ML-DFT-r2SCAN gives NaCrUO6(NO3) in No. 14 an effective mass of a hole (m*h) of 11.3 m₀.
ML-DFT-r2SCAN gives Y4Co3Cu in No. 186 an estimated band gap Eg of 0.00 eV.
ML-DFT-r2SCAN gives Zn6Sn9Sb9Ru6Rh2 in No. 143 a bulk modulus of 108 GPa.
ML-r²SCAN+rVV10 predicts that monolayer SnS2 in contact with Cu(110) has an unrelaxed separation energy per unit area of 4.36 J m-2.
ML-DFT-r2SCAN predicts that CsBr2F7 in P21/c has an estimated band gap Eg of 3.61 eV.
ML-r²SCAN+rVV10 gives Mg2Zn3TeSe4 in No. 8 a bulk modulus of 56 GPa.
ML-HSE06 + SOC gives the AlxGa1−xP (x = 0.625)–AlxGa1−xAs (x = 0.4375) heterointerface on GaAs0.8125P0.1875(001) (remark: this method failed a lab check) a conduction band discontinuity ΔEc (positive if higher in Al0.4375Ga0.5625As) of 0.52 eV.
ML-r²SCAN with HSE06 band edges predicts that the YAu/c-BN(110) interface (remark: this method failed a lab check) has an n-type barrier height of 2.61 eV.
ML-r²SCAN+rVV10 gives CsTmCoSe3 in No. 63 (absolute temperature 300 K) an isotopically pure κph of 1.90 W m⁻¹ K⁻¹.
an ML model of the study of a defect (r²SCAN, against HSE06's band edges) gives Sb on Si's site in CrSi11O25 in P1 (remark: further charges may be stable) a defect formation energy at mid-gap under the most favorable growth conditions of 1.31 eV.
ML-DFT-r2SCAN gives a (112) slab of YFeP2 in No. 129 a work function φ of 3.90 eV.
ML-DFT-HSE06 gives melt-quenched amorphous S0.49Ge0.26Te0.16Se0.09 (remark: a learned potential made the glass) an estimated bandgap energy with band tails omitted of 2.35 eV.
ML-DFT-r2SCAN gives Y14N9Te5 in No. 166 a bulk modulus of 113 GPa.
ML-r²SCAN with hybrid band edges predicts that amorphous Y0.9Lu0.1O1.5 on 4H-SiC (remark: a learned potential made the glass; this method failed a lab check) has a conduction band discontinuity ΔEc (positive if higher in Y0.9Lu0.1O1.5) of -0.17 eV.
ML-r²SCAN with HSE06 band edges predicts that La at the Be position (La_Be) in BeTe (beryllium telluride) in No. 216 (in the growth limit that most favours this defect) (remark: further charges may be stable) has a formation energy for EF in the middle of the band gap of 3.09 eV.
ML-DFT-HSE06 predicts that N at the O position (N_O) in Na5Pr4Si4O16F in No. 82 (remark: further charges may be stable; 4f levels left out) has a (0/1−) defect level above the top of the valence band of 2.52 eV.
ML-r²SCAN with HSE06 band edges predicts that Ge on Si's site in Zn2SiO4 in Fd-3m (in the growth that favours it most) (remark: further charges may be stable) has a formation energy for EF in the middle of the band gap of 0.12 eV.
ML-r²SCAN+rVV10 predicts that monoclinic ZnSiO3(110) on an orthorhombic BaTiO3(100) substrate (remark: this method failed a lab check) has a separation work of 1.14 J m-2.
ML-DFT-r2SCAN gives Ge in dilute solid solution in body-centered cubic magnesium a solution enthalpy referenced to the pure solute element of -0.24 eV.
ML-DFT-HSE06 predicts that Li2Ba(O2)2 in No. 15 has an enthalpy of formation of -1.60 eV per atom.
ML-DFT-r2SCAN gives CrBe on amorphous ZrO2 (remark: a learned potential made the glass) an unrelaxed interfacial separation energy per unit area of 3.16 J m-2.
ML-r²SCAN+rVV10 predicts that tetragonal WSi2(001) on an orthorhombic YSi(010) substrate (remark: this method failed a lab check) has a separation work of 2.62 J m-2.
ML-DFT-r2SCAN gives La2CoTl2 in No. 12 an enthalpy of formation of -0.29 eV per atom.
ML-DFT-r2SCAN predicts that Ag2Zn3In in No. 191 has an ωp of 6.93 eV.
ML-DFT-r2SCAN gives a (010) slab of TaCoNi2 in No. 59 a surface energy of 2.70 J m-2.
ML-r²SCAN+rVV10 predicts that Pd(111) on SiC(10−10) (4H structure) (remark: this method failed a lab check) has an ideal work of separation (W_sep) of 3.59 J m-2.
ML-DFT-r2SCAN predicts that LiBe2B5O10 in No. 11 (absolute temperature 300 K) has an isotopically pure κph of 16.1 W m⁻¹ K⁻¹.
ML-DFT-r2SCAN gives a (11-20) slab of Y4PdCu2Zn in No. 166 a work function φ of 3.34 eV.
ML-r²SCAN+rVV10 predicts that melt-quenched amorphous Lu0.65Ba0.18Zr0.17O1.5 (remark: a learned potential made the glass) has a mass density ρm of 7.71 g cm⁻³.
ML-r²SCAN+rVV10 gives tetragonal Ba2ZrO4(001) on a cubic PbS(111) substrate (remark: this method failed a lab check) a separation work of 0.64 J m-2.
ML-r²SCAN+rVV10 with HSE06 band edges predicts that CuAu(101) on Nb2O5(111) (B-type pentoxide structure) has an n-type barrier height of 0.66 eV.
ML-DFT-r2SCAN gives CaAu5 in No. 216 an estimated band gap Eg of 0.00 eV.